Surrogate-model predictions

ML-predicted r²SCAN+rVV10 run on R-3m KNdTe2(10-11) on P4/mmm K2PtCl4(201) finished: work of separation = 0.28 J/m^2
ML-predicted r²SCAN+rVV10 run on Sc(0001) on Li2CO3(001) (zabuyelite structure) (remark: this method failed a lab check: a work of adhesion's change between two substrates) finished: work of separation = 0.59 J/m^2
ML-predicted r²SCAN+rVV10 run on Pm-3m BaSnO3(110) on R-3m B6P(10-11) finished: work of separation = 3.29 J/m^2
ML-predicted r²SCAN+rVV10 run on praseodymium dihydride (110)/silver zinc tin sulfide (001) stack (remark: this method failed a lab check: work of separation) finished: work of separation = 1.47 J/m^2